Estimated by a model fitted to DFT

crystal, method, remark, result
C2/m HgCdO2(11-1) on P2/c ScTaO4(010), ML-estimated r2SCAN+rVV10, -, interface separation energy 1.3 J m-2
LaB6(111) with a Ti6O(0001) overlayer, ML-estimated r2SCAN+rVV10, -, interface separation energy 4 J m-2
ZrTe3(001) with a Gd2BiO2(001) overlayer, ML-estimated r2SCAN+rVV10, -, interface separation energy 2.1 J m-2
MgB7(011) with a Bi2O3(010) overlayer, ML-estimated r2SCAN+rVV10, -, interface separation energy 1.8 J m-2
P42/mnm MoO2(001) on Pm-3m Rb3AuO(100), ML-estimated r2SCAN+rVV10, this method failed a lab check: work of separation, interface separation energy 1 J m-2
Pd(111)/Pd2Si(11−21), ML-estimated r2SCAN+rVV10, "this method has passed no lab check, and failed one on pairs that react", work of interfacial separation per unit area 3.8 J m-2
Nb3B2(100) with a NiSb(10-10) overlayer, ML-estimated r2SCAN+rVV10, -, interface separation energy 2.7 J m-2
F-43m BeSe(110) on Fm-3m HfO2(110), ML-estimated r2SCAN+rVV10, -, interface separation energy 1.8 J m-2
Pm-3m YbHg(110) on I41/amd Mo2N(101), ML-estimated r2SCAN+rVV10, -, interface separation energy 2.7 J m-2
ZnGeP2(100) with a Pd(100) overlayer, ML-estimated r2SCAN+rVV10, this method failed a lab check: work of separation, interface separation energy 3.1 J m-2
SnO2(100) with a ZrSe2(0001) overlayer, ML-estimated r2SCAN+rVV10, -, interface separation energy 0.3 J m-2
Pt(111) with a ZrNi3(10-10) overlayer, ML-estimated r2SCAN+rVV10, -, interface separation energy 4.7 J m-2
P21/m HfTe3(001) on C2/m Nb2Se(001), ML-estimated r2SCAN+rVV10, -, interface separation energy 0.7 J m-2
BaCO3(100) with a MgH2(101) overlayer, ML-estimated r2SCAN+rVV10, -, interface separation energy 0.8 J m-2
ZrGe(110) with a SrMg(100) overlayer, ML-estimated r2SCAN+rVV10, -, interface separation energy 1.9 J m-2
Fm-3m Li2Se(110) on Fddd Sc2S3(001), ML-estimated r2SCAN+rVV10, -, interface separation energy 0.6 J m-2
Ta2GaC(0001) with a ZrMo2(111) overlayer, ML-estimated r2SCAN+rVV10, -, interface separation energy 6.2 J m-2
P21/m Ir4Si5(001) on Pmmn Ag3Sn(100), ML-estimated r2SCAN+rVV10, -, interface separation energy 2.2 J m-2
NbIr3(100) with an Ag(111) overlayer, ML-estimated r2SCAN+rVV10, -, interface separation energy 3.4 J m-2
HoTl(100) with a Ti3O(10-11) overlayer, ML-estimated r2SCAN+rVV10, -, interface separation energy 3.3 J m-2
R-3m NaTlO2(10-14) on F-43m ZnSe(110), ML-estimated r2SCAN+rVV10, -, interface separation energy 0.5 J m-2
Sn(110) with a MoC(11-20) overlayer, ML-estimated r2SCAN+rVV10, -, interface separation energy 2.4 J m-2
Cmcm TiSi2(021) on Pnma P2O5(100), ML-estimated r2SCAN+rVV10, this method failed a lab check: work of separation, interface separation energy 0.2 J m-2
P63/mmc Ti2AlN(0001) on P63/mmc BN(0001), ML-estimated r2SCAN+rVV10, this method failed a lab check: work of separation, interface separation energy 0.9 J m-2